Machine-learning estimates, not calculations

compound	theory	work of separation [J/m²]
P63/mmc CuS(0001) on P63/mmc Nb2GaC(0001)	estimated r2SCAN+rVV10	4.1